Machine-learning estimates, not calculations

monoclinic HfO2, scandium substitutional on hafnium adjacent to a silver substitutional on hafnium (Sc_{Hf}–Ag_{Hf})
functional: estimated HSE
remark: shallow levels aren't counted
E(3−/4−) - E_VBM: 2.34 eV

cubic Y2O3 (Ia-3, no. 206), boron substitutional on yttrium adjacent to an arsenic substitutional on yttrium (B_{Y}–As_{Y})
functional: estimated HSE
remark: shallow levels aren't counted
E(3+/2+) - E_VBM: 0.62 eV

θ-Al2O3 (C2/m), Lu on Al's site next to Mg on Al's site
functional: ML-HSE
remark: shallow levels aren't counted
E(1+/0) - E_VBM: 0.24 eV

monoclinic ZrO2 (P2_1/c, no. 14), zirconium vacancy adjacent to a magnesium substitutional on zirconium (V_{Zr}–Mg_{Zr})
functional: estimated HSE
remark: shallow levels aren't counted
E(4−/6−) - E_VBM: 2.62 eV

β-Si3N4 (P6_3/m, no. 176), titanium substitutional on silicon adjacent to a selenium substitutional on nitrogen (Ti_{Si}–Se_{N})
functional: ML-predicted HSE
remark: shallow levels aren't counted
E(0/1−) - E_VBM: 4.46 eV

ordered Hf0.5Zr0.5O2 (Pc, no. 7), hafnium self-interstitial adjacent to a tantalum substitutional on zirconium (Hf_{i}–Ta_{Zr}), chemically ordered alloy
functional: ML-HSE
remark: shallow levels aren't counted
E(1+/0) - E_VBM: 4.47 eV

zircon-type HfSiO4, niobium substitutional on hafnium adjacent to a beryllium substitutional on silicon (Nb_{Hf}–Be_{Si})
functional: ML-estimated HSE
remark: shallow levels aren't counted
E(0/1−) - E_VBM: 1.2 eV

4H-SiC, manganese at an interstitial site adjacent to hydrogen at an interstitial site (Mn_{i}–H_{i})
functional: ML-predicted HSE
remark: shallow levels aren't counted
E(0/1−) - E_VBM: 3 eV